Surrogate-model predictions

Re(0001) on LaOBr(001) (matlockite structure) by surrogate r2SCAN+rVV10 (remark: this method failed a lab check: a work of adhesion's change between two substrates) -> work of separation 0.52 J/m^2
Im-3m Na(111) on Fm-3m La(111) by surrogate r2SCAN+rVV10 -> work of separation 0.83 J/m^2
Co(0001)/TiAl-terminated antiperovskite-structured Ti$_{3}$AlN(111) interface by surrogate r2SCAN+rVV10 (remark: this method has passed no lab check, and failed one on pairs that react) -> work of separation 4.76 J/m^2
Ti$_{5}$Si$_{4}$(001) [P4$_{1}$2$_{1}$2]/YPtSb(110) [F$\bar{4}$3m] interface by surrogate r2SCAN+rVV10 (remark: this method failed a lab check: work of separation) -> work of separation 2.32 J/m^2
Cu$_{3}$TaSe$_{4}$(100) [P$\bar{4}$3m]/BaWO$_{4}$(001) [I4$_{1}$/a] interface by surrogate r2SCAN+rVV10 -> work of separation 0.73 J/m^2
Pmmn TaNi3(010) on P42/mnm GeO2(100) by surrogate r2SCAN+rVV10 (remark: this method failed a lab check: work of separation) -> work of separation 2.76 J/m^2
Ho(0001) [P6$_{3}$/mmc]/CoSn(20$\bar{2}$1) [P6/mmm] interface by surrogate r2SCAN+rVV10 -> work of separation 3.06 J/m^2
Nb$_{2}$Se(001) [C2/m]/NiGe(011) [Pnma] interface by surrogate r2SCAN+rVV10 -> work of separation 1.32 J/m^2
Ho(0001) [P6$_{3}$/mmc]/Li(111) [Im$\bar{3}$m] interface by surrogate r2SCAN+rVV10 -> work of separation 1.55 J/m^2
CoPt(001) [P4/mmm]/RbSmO$_{2}$(10$\bar{1}$4) [R$\bar{3}$m] interface by surrogate r2SCAN+rVV10 (remark: this method failed a lab check: work of separation) -> work of separation 1.19 J/m^2
CuAu(101)/TiO$_{2}$(100) (rutile type) interface by surrogate r2SCAN+rVV10 (remark: this method failed a lab check: a work of adhesion's change between two substrates) -> work of separation 0.68 J/m^2
Rh$_{2}$P(111) [Fm$\bar{3}$m]/Ta$_{2}$GaC(0001) [P6$_{3}$/mmc] interface by surrogate r2SCAN+rVV10 -> work of separation 4.45 J/m^2
Ti$_{5}$Si$_{3}$(0001) [P6$_{3}$/mcm]/TiAl$_{3}$(001) [I4/mmm] interface by surrogate r2SCAN+rVV10 -> work of separation 3.4 J/m^2
Sb(0001) [R$\bar{3}$m]/GaP(111)A [F$\bar{4}$3m] interface by surrogate r2SCAN+rVV10 (remark: this method failed a lab check: work of separation) -> work of separation 0.87 J/m^2
LaRh$_{2}$(100) [Fd$\bar{3}$m]/PrMg$_{2}$(100) [Fd$\bar{3}$m] interface by surrogate r2SCAN+rVV10 -> work of separation 2.86 J/m^2
K(110) [Im$\bar{3}$m]/NbFeSb(100) [F$\bar{4}$3m] interface by surrogate r2SCAN+rVV10 (remark: this method failed a lab check: work of separation) -> work of separation 0.93 J/m^2